Surrogate-model predictions

zinc-blende InP (F-43m), first-neighbour pair formed by an extra Cu atom between lattice sites and a single Ga atom replacing P
functional: ML-estimated HSE06
remark: shallow levels aren't counted
(0/-1) level measured from the valence band maximum: 0.79 eV

β-Ga2O3, potassium atom at an interstitial site beside magnesium on the gallium site
functional: estimated HSE06
remark: shallow levels aren't counted
transition level above valence band (+1/0): 0.46 eV